Machine-learning estimates, not calculations

ML-predicted DFT-HSE06 gives silicon-site lithium neighboring a carbon vacancy in 3C-SiC (No. 216) (remark: shallow levels aren't counted) an ε(+/0) − E_v of 0.36 eV.
estimated DFT-HSE06 gives hafnium-site lithium neighboring the sodium interstitial in monoclinic HfO₂ (remark: shallow levels aren't counted) an E_c − ε(0/2-) of 4.23 eV.